Estimates from a network trained on simulations for possibly hypothetical materials

ML-DFT-r2SCAN run on rhombohedral NbTaBaO6 (space group R3) finished: hole mass = 3.5 m_e
ML-DFT-r2SCAN run on MgSnSb2 (space group I-42d) finished: hole mass = 0.36 m_e
ML-DFT-r2SCAN run on tetragonal BiInPd2Nb2 (space group I-42d) finished: hole mass = 0.81 m_e
ML-DFT-r2SCAN run on orthorhombic NaLiMg2AlP3O12 (space group Iba2) finished: hole mass = 6.9 m_e
ML-r2SCAN+rVV10 run on NH4ZnBr3 (space group P1) finished: hole mass = 2.79 m_e
ML-r2SCAN+rVV10 run on triclinic Sb8H16N2O3 (space group P-1) finished: hole mass = 1.29 m_e
ML-DFT-r2SCAN run on Ra2LaRuO6 (space group Fm-3m) finished: hole mass = 2.95 m_e
ML-DFT-r2SCAN run on Sn2Pd(VO4)2 (space group C2/m) finished: hole mass = 3.10 m_e
ML-r2SCAN+U run on orthorhombic Mo8Ca5Ba3O24 (space group P222) finished: hole mass = 2.15 m_e
ML-DFT-r2SCAN run on Ag4BrF3 (space group Pmmn) finished: hole mass = 1.36 m_e
ML-r2SCAN+U run on orthorhombic PdFeMnCaF8 (space group Cmmm) finished: hole mass = 8.5 m_e
ML-DFT-r2SCAN run on orthorhombic Ac2InSe5H (space group Cmc2_1) finished: hole mass = 0.95 m_e
ML-DFT-r2SCAN run on tetragonal Be2GeSnP4 (space group I-4) finished: hole mass = 0.38 m_e
ML-r2SCAN+rVV10 run on orthorhombic ZrCaRb2Se4 (space group Pma2) finished: hole mass = 1.16 m_e
ML-r2SCAN+rVV10 run on Rb7LiAg8Se8 (space group P-3m1) finished: hole mass = 0.91 m_e
ML-r2SCAN+rVV10 run on monoclinic Sr2CN2Br2 (space group C2/m) finished: hole mass = 3.15 m_e
ML-r2SCAN+rVV10, without spin-orbit coupling, averaged at 300 K, over all directions run on monoclinic Al2Li4Na4S7 (space group C2/m) finished: mean hole mass = 1.93 mₑ
ML-DFT-r2SCAN run on monoclinic CdYB5O10 (space group P2_1/c) finished: hole mass = 10.5 m_e
ML-r2SCAN+U run on triclinic HfMnGeO6 (space group P-1) finished: hole mass = 3.21 m_e
ML-DFT-r2SCAN run on orthorhombic CuB4O7 (space group Cmcm) finished: hole mass = 6.3 m_e
ML-r2SCAN+rVV10 run on orthorhombic Sn3ZnNa4P4 (space group Pnma) finished: hole mass = 0.67 m_e
ML-r2SCAN+rVV10 run on Li2TcBr6 (space group R-3) finished: hole mass = 2.63 m_e
ML-DFT-r2SCAN run on orthorhombic WGaN3 (space group Pmc2_1) finished: hole mass = 1.29 m_e
ML-r2SCAN+U+rVV10 run on MnV2F6 (space group Fm-3m) finished: hole mass = 19.4 m_e